{"compound": "CuAu(101) bonded to TiC(110)", "method": "ML-r2SCAN+rVV10", "remark": "this method failed a lab check", "contact angle [degrees]": 0}
{"compound": "Y(0001) bonded to TiO2-terminated BaTiO3(001)", "method": "ML-r2SCAN+rVV10", "remark": "this method failed a lab check", "contact angle [degrees]": 3}
{"compound": "RuAl(110) bonded to PdCoO2(01−12)", "method": "ML-r2SCAN+rVV10", "remark": "this method failed a lab check", "contact angle [degrees]": 90}
{"compound": "Sn(100) on C-ended MoC(0001) (tungsten carbide structure)", "method": "ML-r2SCAN+rVV10", "remark": "this method failed a lab check", "contact angle [degrees]": 0}
{"compound": "Ga(010) on LiNbO3(11−20) (lithium niobate structure)", "method": "ML-r2SCAN+rVV10", "remark": "this method failed a lab check", "contact angle [degrees]": 113}
{"compound": "Cu(001) bonded to Ta3N5(011)", "method": "ML-r2SCAN+rVV10", "remark": "this method failed a lab check", "contact angle [degrees]": 103}
{"compound": "Pt3Sn(111) bonded to PdSi(011)", "method": "ML-r2SCAN+rVV10", "remark": "this method failed a lab check", "contact angle [degrees]": 40}
{"compound": "Pb(111) on LiF(001) (rock salt structure)", "method": "ML-r2SCAN+rVV10", "remark": "this method failed a lab check", "contact angle [degrees]": 116}
{"compound": "Pd(111) bonded to HfN(110)", "method": "ML-r2SCAN+rVV10", "remark": "this method failed a lab check", "contact angle [degrees]": 3}
{"compound": "AgMg(110) bonded to Pd2Si(10−11)", "method": "ML-r2SCAN+rVV10", "remark": "this method failed a lab check", "contact angle [degrees]": 7}
{"compound": "Li(110) bonded to ZnWO4(010)", "method": "ML-r2SCAN+rVV10", "remark": "this method failed a lab check", "contact angle [degrees]": 4}
{"compound": "Sn(100) bonded to BeAl2O4(101)", "method": "ML-r2SCAN+rVV10", "remark": "this method failed a lab check", "contact angle [degrees]": 85}